The following values are all machine-learning estimates of the named functional's results, rather than calculations or measurements. Some random noise has been added.

Evaluating the separation energy per unit area (after relaxation, impurity kept on the side that minimizes the energy) for NiAl(110)/WB(112) (α-MoB structure) with Ti impurities at 4.3e14 cm⁻² between film and substrate (remark: not checked against measurements) with ML-r2SCAN gives 1.99 J/m2.
According to ML-r2SCAN+rVV10, the interfacial work of separation (both surfaces relaxed, impurity retained by the one that binds it more strongly) for Ru(0001)/baddeleyite-type ZrO2(-111) with F at 11.3 atoms per nm² between film and substrate (remark: this method failed a lab check: a work of adhesion's change between two substrates) equals 1.7 J/m2.
In the ML-HSE06 description of a vacancy with one Sb and one Be on neighbouring lattice sites in germanium, the overall cluster binding energy (all species neutral, positive when more stable than the fully separated parts) is 2.6 eV.
For reference, the ML-HSE06 cluster binding energy (isolated neutral vacancy and dopants minus the neutral cluster) for the GeP3V complex in silicon is 5.4 eV.
